Q: What does ML-HSE06 + SOC give for the Al₀.₅₆₂₅Ga₀.₄₃₇₅As₀.₀₆₂₅Sb₀.₉₃₇₅–MgS₀.₁₈₇₅Se₀.₃₁₂₅Te₀.₅ heterointerface grown on GaSb(001) (remark: this method failed a lab check)?
A: The barrier height for electrons going from the first layer to the second layer is 0.01 eV.

Task: estimate the ML model of a dielectric-dependent hybrid + SOC result for Ba0.5Ca0.5Zr0.5Hf0.5O3/YInO3 on YGa0.25Lu0.75O3(001) (remark: this method failed a lab check).
Answer: barrier height for holes going from the first layer to the second layer -0.68 eV

Task: estimate the ML-r²SCAN+rVV10 result for C₁₉H₂₄N₄O₃ [P1, No. 1].
Answer: electron effective mass m* 8.1 mₑ

Q: What does ML-r²SCAN+rVV10 with HSE06 band edges give for Sb (0001) on Li₂SiO₃ (100) (lithium metasilicate type)?
A: The ΦBn is 4.39 eV.

Q: What does ML-DD-RSH-CAM give for a tungsten-on-tantalum substitution (W_Ta) in CuTaSe₂ [P6₃mc, No. 186] (remark: further charges may be stable)?
A: The (-1/0) level relative to the valence band maximum is 0.67 eV.

Q: What does ML-r²SCAN+rVV10 give for cubic Nb₃Te (100) grown on cubic TiPtSn (110) (remark: this method failed a lab check)?
A: The separation work is 3.21 J m-2.

Q: What does ML-r2SCAN meta-GGA give for CoCu₃ [Pmmm, No. 47]?
A: The enthalpy of formation is 0.11 eV per atom.

Q: What does ML-r2SCAN meta-GGA give for amorphous Si₀.₆₆Al₀.₂₂Sc₀.₁₂OxNy (N/(N+O) = 0.24) (remark: a learned potential made the glass)?
A: The formation energy per atom is -2.53 eV per atom.

Q: What does ML-r2SCAN meta-GGA give for amorphous N66Fe24Al10 (remark: a learned potential made the glass; the modulus is about 15% above a fully relaxed glass's)?
A: The Young modulus is 100 GPa.

Q: What does ML-r²SCAN+rVV10 give for Te₂AsO₅ [P2/m, No. 10]?
A: The estimated band gap Eg is 2.07 eV.

Q: What does ML-r²SCAN with HSE06 band edges give for a cadmium-on-yttrium substitution (Cd_Y) in Y₂NF₃ [I-42d, No. 122] (under the most favorable growth conditions for the defect) (remark: further charges may be stable)?
A: The formation energy with the Fermi level at midgap is 1.57 eV.

Task: estimate the ML-DFT (PBEsol) result for Ti₆Co₂Mo₂N₁₁ [P-4m2, No. 115].
Answer: enthalpy of formation -1.23 eV per atom

Task: estimate the ML-r²SCAN+rVV10 result for orthorhombic Rb₂PtS₂ (001) grown on SiC (110) (F-43m) (remark: this method failed a lab check).
Answer: separation work 0.50 J m-2

Task: estimate the ML-r2SCAN meta-GGA result for Ca in Mo at 750 K.
Answer: free energy of grain boundary segregation -1.45 eV

Q: What does ML-HSEsol give for TlCaBr₃ [Cmcm, No. 63] (remark: without LO-TO splitting)?
A: The highest optical phonon frequency at Γ is 219 cm^-1.

Task: estimate the ML-r²SCAN with HSE06 band edges result for interstitial Li in Ga2O3 [C2/m] (remark: further charges may be stable).
Answer: (0/+1) level relative to the valence band maximum 4.19 eV

Task: estimate the ML-r2SCAN meta-GGA result for MgCa₃Te₄ [P-43m, No. 215].
Answer: Tr(κL)/3 of the isotopically pure material at 300 K (BTE, r2SCAN functional) 2.57 W m-1 K-1

Task: estimate the ML-r²SCAN+rVV10 result for SnO monolayer on a ZrN (100) electrode.
Answer: unrelaxed W_sep 0.93 J m-2

Task: estimate the ML-r²SCAN+U result for Ba₂Nb₃HAs₆Te₂₂ [P-1, No. 2].
Answer: hole effective mass 1.66 mₑ

Q: What does ML-r²SCAN+rVV10 give for amorphous Y₀.₇₈Nb₀.₁Ti₀.₀₈Zr₀.₀₄O₁.₆₆ (remark: a learned potential made the glass)?
A: The Young modulus is 115 GPa.

Task: estimate the ML-r²SCAN+rVV10 result for Fm-3m YSe(100) on Fm-3m LaP(100) (remark: this method failed a lab check).
Answer: separation work 0.97 J m-2

Q: What does ML-HSE06 hybrid DFT give for the BeS (010) surface [P2/c, No. 13] (from the bulk band edges)?
A: The valence band maximum below the vacuum level is 7.01 eV.

Q: What does an ML model of a dielectric-dependent hybrid + SOC give for the KTaO₃–NaSbO₃ heterointerface grown on LSAT(001) (remark: this method failed a lab check)?
A: The barrier height for electrons going from the first layer to the second layer is -0.90 eV.

Task: estimate the ML-HSE06 hybrid DFT result for the BeCdGe₂Sb₄ (100) surface [I-4, No. 82] (from the bulk band edges).
Answer: valence band maximum below the vacuum level 4.60 eV

Q: What does ML-r2SCAN meta-GGA give for Hf3Fe7Ga2 [R-3m]?
A: The ωp is 2.44 eV.

Q: What does ML-r2SCAN meta-GGA give for the NdRhGe₃ (103) surface [I4mm, No. 107]?
A: The WF is 4.13 eV.

Task: estimate the ML-r2SCAN meta-GGA result for a CoZn/amorphous HfO₂ stack, interfacial oxygen 4.5 nm⁻² (remark: a learned potential made the glass).
Answer: rigid work of separation 2.66 J m-2

Q: What does ML-HSE06 hybrid DFT give for a tin-on-gallium substitution (Sn_Ga) in BaGa₂Si₂O₈ [C2/c, No. 15] (remark: further charges may be stable)?
A: The (0/+1) level relative to the valence band maximum is 4.30 eV.

Q: What does ML-r²SCAN+rVV10 with HSE06 band edges give for a cubic YN (100)/monoclinic InTaO₄ (110) stack?
A: The barrier height for holes going from the film to the substrate is 2.93 eV.

Q: What does ML-r2SCAN meta-GGA give for Pt alloyed with W (T = 500 K)?
A: The free energy of grain boundary segregation is -0.04 eV.

Task: estimate the ML-r2SCAN meta-GGA result for Cs₃Y₃TlSnF₁₅ [R-3, No. 148].
Answer: hole effective mass 14.3 mₑ

Task: estimate the ML-r²SCAN+rVV10 result for amorphous C₁₀H₁₀O₄Ti₇₆ (density 2.292 g/cm³) (remark: a learned potential made the glass).
Answer: formation energy per atom -0.29 eV per atom